{"compound": "ordered HgTe0.25Se0.75", "space_group": "I-42m, #121", "method": "ML-HSE06", "formation energy per atom [eV/atom]": -0.28}
{"compound": "interface between crystalline TcW and a-Al2O3", "method": "ML-r²SCAN", "remark": "a learned potential made the glass; this method failed a lab check", "effective work function (EWF) [eV]": 4.43}
{"compound": "Sn5Se7", "space_group": "P-1, #2", "method": "ML-r2SCAN+rVV10, quasi-harmonic to first order", "α_V/3 at room temperature (r2SCAN) [ppm/°C]": 14.5}
{"compound": "interface between Cu3Os and a-ZrO2", "method": "ML-r²SCAN", "remark": "a learned potential made the glass", "unrelaxed interfacial separation energy per unit area [J/m^2]": 1.36}
{"compound": "Y6CoI10", "space_group": "P-1, #2", "method": "ML-HSE06", "estimated band-gap energy [eV]": 0.74}
{"compound": "Y4Ir9Si5", "space_group": "R-3m", "system": "(0001) surface", "method": "ML-r²SCAN", "work function φ [eV]": 3.21}
{"compound": "CuSiS2(110) surface", "space_group": "I-42d, #122", "method": "ML-RPBE", "DFT-RPBE adsorption energy E_ads of H [eV]": 0.04}
{"compound": "hexagonal perovskite Ba5Nb4O15", "method": "ML-LDA", "shear modulus [GPa]": 66}
{"compound": "Ti2Pd7", "space_group": "P31m, #157", "method": "ML-r²SCAN", "unscreened plasma frequency [eV]": 2.87}
{"compound": "CdPdF6", "space_group": "R-3, #148", "system": "Cd_Pd + Pd_Cd antisite pair, charge: 0", "method": "ML-r2SCAN+U", "formation energy of a close antisite pair [eV]": 2.83}
{"compound": "Ti", "space_group": "P63/mmc", "system": "dilute Ag solute", "method": "ML-r²SCAN", "enthalpy of solution from the pure element [eV]": 0.43}
{"compound": "GeO2(100) surface", "space_group": "P41212, #92", "system": "from the bulk band edges", "method": "ML-r²SCAN", "E_vac − E_VBM [eV]": 9.12}
{"compound": "ZnRh2Se4", "space_group": "Fd-3m, #227", "system": "rhodium-on-zinc antisite defect (RhZn)", "method": "ML-HSE06", "remark": "further charges may be stable", "acceptor ionization energy (0/−) [eV]": 0.90}
{"compound": "Ti3Ga12Bi2Se20O7", "space_group": "Cm, #8", "method": "ML-r²SCAN", "clamped-ion dielectric permittivity ε(∞)": 6.57}
{"compound": "glassy In0.65Si0.35O1.68", "method": "ML-r2SCAN+rVV10", "remark": "a learned potential made the glass", "density (d) [g/cm³]": 5.31}
{"compound": "Ba12Al2Cu15Ag", "space_group": "P-3, #147", "method": "ML-r²SCAN", "shear modulus [GPa]": 11.3}